Sc₁₅Si₄MoP₆ [Amm2, orthorhombic] by ML-r2SCAN => stiffness coefficient c11 197 GPa
Ba₄RhCu₂ [C2/m, monoclinic] by ML-r2SCAN => stiffness coefficient c11 30 GPa
Zr2K3 [I4/mmm] by ML-r2SCAN => stiffness coefficient c11 28 GPa
Cs₂Cu(CN)₄ [P2₁/c, monoclinic] by ML-r2SCAN => stiffness coefficient c11 18 GPa